# Output of a DFT surrogate for possibly hypothetical materials (not simulated directly)

According to ML-r2SCAN+rVV10, non-crystalline CoSiH (atomic ratio Co:Si:H = 21:41:38, density 1.761 g/cm³) (remark: a learned potential made the glass) has an E-modulus of 63 GPa.
At the ML-r2SCAN+rVV10 level, amorphous Si71Na16Zr13 oxide (remark: a learned potential made the glass) shows an E-modulus of 62 GPa.
At the ML-r²SCAN level, amorphous P60In27N13 (remark: a learned potential made the glass; the modulus is about 15% above a fully relaxed glass's) shows an E-modulus of 64 GPa.
According to ML-r2SCAN+rVV10, non-crystalline Zr–O–N (39.3 at.% Zr, 24.9 at.% O and 35.8 at.% N) (remark: a learned potential made the glass) has an E-modulus of 152 GPa.
According to ML-r2SCAN+rVV10, amorphous Ba54Zr27Ti19 oxide (remark: a learned potential made the glass) has an E-modulus of 58 GPa.
According to ML-r2SCAN+rVV10, non-crystalline Zr–Si–P–O (12.8 at.% Zr, 11.9 at.% Si, 7.4 at.% P and 67.9 at.% O) (remark: a learned potential made the glass) has an E-modulus of 74 GPa.
According to ML-r2SCAN+rVV10, amorphous Ti57La38Sr5 oxide (remark: a learned potential made the glass) has an E-modulus of 96 GPa.
At the ML-r2SCAN+rVV10 level, amorphous Si37H20N43 at 2.004 g/cm³ (remark: a learned potential made the glass) shows an E-modulus of 107 GPa.